Estimates for ideal, clean interfaces

Calculations on a film of cubic cobalt aluminide (110) on hexagonal magnesium(0001) with estimated r2SCAN+rVV10 yield a work of separation of 2.32 J/m².
With estimated r2SCAN+rVV10, we obtain for a film of rhombohedral calcium uranate (01-12) on defect chalcopyrite zinc aluminum telluride (100) a work of separation of 0.16 J/m².
With estimated r2SCAN+rVV10, we obtain for Li(110) on Zr-ended SrZrO3(010) (orthorhombic perovskite structure) (remark: this method failed a lab check: a work of adhesion's change between two substrates) a work of separation of 1.07 J/m².
Calculations on a film of trigonal titanium diselenide (0001) on P-Ti3AlC(100) with estimated r2SCAN+rVV10 yield a work of separation of 1.59 J/m².
Calculations on a film of monoclinic scandium niobate (010) on tetragonal Ca2ZnN2(001) with estimated r2SCAN+rVV10 yield a work of separation of 1.5 J/m².
With estimated r2SCAN+rVV10, we obtain for a film of cubic carbon(100) on bixbyite lutetium oxide (100) a work of separation of 1.57 J/m².
Calculations on Pm-3m PaIr3(100) on Fm-3m Au(100) with estimated r2SCAN+rVV10 yield a work of separation of 3.61 J/m².
Calculations on a film of monoclinic niobium diarsenide (20-1) on cubic TbHg(100) with estimated r2SCAN+rVV10 yield a work of separation of 2.94 J/m².
With estimated r2SCAN+rVV10, we obtain for a film of hexagonal cobalt(0001) on rhombohedral nickel carbide (01-12) a work of separation of 3.69 J/m².
With estimated r2SCAN+rVV10, we obtain for a film of pyrochlore bismuth iridate (100) on cubic lanthanum nitride (100) (remark: this method failed a lab check: work of separation) a work of separation of 1.8 J/m².
With estimated r2SCAN+rVV10, we obtain for a film of trigonal zirconium disulfide (0001) on rhombohedral SrNiF6(10-10) a work of separation of 0.24 J/m².
With estimated r2SCAN+rVV10, we obtain for a film of CrSi2-type niobium digermanide (10-11) on trigonal lanthanum oxyselenide (0001) (remark: this method failed a lab check: work of separation) a work of separation of 1.11 J/m².
With estimated r2SCAN+rVV10, we obtain for a film of tetragonal tin(100) on monoclinic neodymium disulfide (100) (remark: this method failed a lab check: work of separation) a work of separation of 0.73 J/m².
Calculations on a film of orthorhombic barium zinc fluoride (010) on rhombohedral RbNdS2(10-14) with estimated r2SCAN+rVV10 yield a work of separation of 0.66 J/m².
Calculations on P63/mmc Hf2S(0001) on P63/mmc Os(0001) with estimated r2SCAN+rVV10 yield a work of separation of 5.45 J/m².
With estimated r2SCAN+rVV10, we obtain for a film of hexagonal rhenium(0001) on rhombohedral gallium oxide (01-12) (remark: this method failed a lab check: work of separation) a work of separation of 2.47 J/m².